Machine-learning estimates, not calculations

ML-r2SCAN+rVV10 gives tetragonal Hf5Te4(110) on cubic Ti3InN(100) a W_sep of 1.6 J m-2.